Machine-learning estimates, not calculations

Compound, Functional, Remark, Result
HfW2(110)/NbSb2(001), ML-r²SCAN+rVV10, -, ideal work of separation (W_sep) 3.9 J/m2
Cc Ga2Se3(010) on Fd-3m Ge(100), ML-r²SCAN+rVV10, -, ideal work of separation (W_sep) 0.9 J/m2
B(01-12)/BaSiF6(10-10), ML-r²SCAN+rVV10, -, ideal work of separation (W_sep) 0.7 J/m2
Hf(0001) on a Sr-terminated SrVO3(001) (cubic perovskite type) substrate, ML-r²SCAN+rVV10, "this method has passed no lab check, and failed one on pairs that react", separation work 1.8 J/m2
I41/amd YSi2(103) on I4/mmm Sr2TiO4(001), ML-r²SCAN+rVV10, this method failed a lab check: work of separation, ideal work of separation (W_sep) 0.9 J/m2
ZnAs2(100)/SrTiO3(100), ML-r²SCAN+rVV10, -, ideal work of separation (W_sep) 0.6 J/m2
P4/mmm Ba2Nb5O9(001) on Fm-3m KH(100), ML-r²SCAN+rVV10, this method failed a lab check: work of separation, ideal work of separation (W_sep) 1.8 J/m2
Cu(110)/BaTe(100), ML-r²SCAN+rVV10, this method failed a lab check: work of separation, ideal work of separation (W_sep) 1 J/m2
NbGe2(0001)/Xe(110), ML-r²SCAN+rVV10, this method failed a lab check: work of separation, ideal work of separation (W_sep) 0.3 J/m2
CdZnTe2(100) [zincblende (110)]/InNbO4(110), ML-r²SCAN+rVV10, -, ideal work of separation (W_sep) 0.6 J/m2
ZrIr3(100)/PdAs2(100), ML-r²SCAN+rVV10, -, ideal work of separation (W_sep) 3.3 J/m2
Pm-3m NiAl(110) on Ia-3 Tm2O3(110), ML-r²SCAN+rVV10, this method failed a lab check: work of separation, ideal work of separation (W_sep) 1.7 J/m2
Pb(100)/TaO2(100), ML-r²SCAN+rVV10, -, ideal work of separation (W_sep) 0.5 J/m2
triclinic HfZrO4(001) [baddeleyite (001)]/FeSi2(010), ML-r²SCAN+rVV10, -, ideal work of separation (W_sep) 1.2 J/m2
Y2Ge2O7(001)/AgSbF6(100), ML-r²SCAN+rVV10, -, ideal work of separation (W_sep) 1.2 J/m2
La(111) on a PdSi(111) (MnP type) substrate, ML-r²SCAN+rVV10, "this method has passed no lab check, and failed one on pairs that react", separation work 3 J/m2
Cr3C(001)/monoclinic BiVO4(11-1), ML-r²SCAN+rVV10, this method failed a lab check: work of separation, ideal work of separation (W_sep) 2.5 J/m2
tetragonal MoO2(101)/LaRh2(111), ML-r²SCAN+rVV10, -, ideal work of separation (W_sep) 2.8 J/m2
Cs2PtC2(10-10)/ilmenite-type CaSnO3(10-14), ML-r²SCAN+rVV10, -, ideal work of separation (W_sep) 0.3 J/m2
MgB2(10-10)/LaPd3(111), ML-r²SCAN+rVV10, -, ideal work of separation (W_sep) 3.2 J/m2
MgAu(111)/HfTe3(001), ML-r²SCAN+rVV10, -, ideal work of separation (W_sep) 0.9 J/m2
ScPd3(100)/Mg(0001), ML-r²SCAN+rVV10, -, ideal work of separation (W_sep) 3.2 J/m2
LaSn3(111)/Ag(111), ML-r²SCAN+rVV10, -, ideal work of separation (W_sep) 1.6 J/m2
Rh(100)/MnO2(110), ML-r²SCAN+rVV10, this method failed a lab check: work of separation, ideal work of separation (W_sep) 2.2 J/m2
PrMg2(110)/Na(100), ML-r²SCAN+rVV10, -, ideal work of separation (W_sep) 0.8 J/m2
Pb(111)/Ir(111), ML-r²SCAN+rVV10, -, ideal work of separation (W_sep) 3 J/m2
GdScO3(001)/AgI(110), ML-r²SCAN+rVV10, -, ideal work of separation (W_sep) 0.5 J/m2
CoSn(10-10)/KYS2(0001), ML-r²SCAN+rVV10, this method failed a lab check: work of separation, ideal work of separation (W_sep) 0.3 J/m2
Tm(0001)/TaSi2(10-10), ML-r²SCAN+rVV10, -, ideal work of separation (W_sep) 3.6 J/m2
Pm-3m LaPd3(100) on Pnma Sb2Se3(100), ML-r²SCAN+rVV10, this method failed a lab check: work of separation, ideal work of separation (W_sep) 1.8 J/m2
YMg(111)/PtCoO2(0001), ML-r²SCAN+rVV10, -, ideal work of separation (W_sep) 5.8 J/m2
FeAl3Si2(110)/Na3P(0001), ML-r²SCAN+rVV10, this method failed a lab check: work of separation, ideal work of separation (W_sep) 1.1 J/m2